Ac2ZrAl4Si3 (space group P-4m2) / ML-r²SCAN / imaginary dielectric function ε_2(633 nm): 22.4
Zr3TlS2 (space group C2/m) / ML-r²SCAN / imaginary dielectric function ε_2(633 nm): 20.1
Mo4N3Au (space group R-3m) / ML-r²SCAN / imaginary dielectric function ε_2(633 nm): 26.4
BaAcB4C8 (space group P-43m) / ML-r²SCAN / imaginary dielectric function ε_2(633 nm): 3.8
SrRhMg (space group P4/nmm) / ML-r²SCAN+rVV10 / imaginary dielectric function ε_2(633 nm): 14.9
ZrTiNi2Ge2Rh2 (space group R3) / ML-r²SCAN / imaginary dielectric function ε_2(633 nm): 21.7
Sc4Sb3Se (space group Cmmm) / ML-r²SCAN / imaginary dielectric function ε_2(633 nm): 12.1
La3Ru2Ag (space group F-43m) / ML-r²SCAN / imaginary dielectric function ε_2(633 nm): 24.7
LaYMn4Si4 (space group P4/mmm) / ML-r²SCAN / imaginary dielectric function ε_2(633 nm): 18.2
Ca2Hf2Co9Sb6Rh3 (space group P1) / ML-r²SCAN / imaginary dielectric function ε_2(633 nm): 19.8
RhPdCu3 (space group Cm) / ML-r²SCAN / imaginary dielectric function ε_2(633 nm): 22.6
Ca3Gd2MgIn6Co5 (space group I4mm) / ML-r²SCAN / imaginary dielectric function ε_2(633 nm): 18.7
Ba3Zr2In9 (space group Immm) / ML-r²SCAN / imaginary dielectric function ε_2(633 nm): 21.3
YMgAu2Al2 (space group P-3m1) / ML-r²SCAN / imaginary dielectric function ε_2(633 nm): 10.7
BaAgN (space group C2/m) / ML-r²SCAN+rVV10 / imaginary dielectric function ε_2(633 nm): 9.0
Y3Ir4In7 (space group C2/m) / ML-r²SCAN / imaginary dielectric function ε_2(633 nm): 18.7
ErSb (space group Fm-3m) / ML-r²SCAN+rVV10 / imaginary dielectric function ε_2(633 nm): 12.1
Pd4Ru3Pt2 (space group R-3m) / ML-r²SCAN / imaginary dielectric function ε_2(633 nm): 28.4
TiGaAg3Ir5 (space group Pm) / ML-r²SCAN / imaginary dielectric function ε_2(633 nm): 25.3
Ga2CuZn8 (space group P-1) / ML-r²SCAN / imaginary dielectric function ε_2(633 nm): 31.9
Ca4HfMn3Al4Ge5 (space group P4/mmm) / ML-r²SCAN / imaginary dielectric function ε_2(633 nm): 19.8
Pd8Al2S (space group C2/m) / ML-r²SCAN / imaginary dielectric function ε_2(633 nm): 18.8
Hf2Zn3Ag3Au (space group P-3m1) / ML-r²SCAN / imaginary dielectric function ε_2(633 nm): 15.9
Sr10CaHf12Ag (space group R3m) / ML-r²SCAN / imaginary dielectric function ε_2(633 nm): 15.7